Neural-network predictions for real and hypothetical materials

When Ge₈W₉₂ amorphous alloy is calculated with ML-r2SCAN+rVV10 (remark: a learned potential made the glass), the formation energy is 0.39 eV/atom. We ran ML-r2SCAN+rVV10 on amorphous Hf56Ca23Si21 oxynitride with 50% N (remark: a learned potential made the glass) and found that its formation energy is -2.48 eV/atom.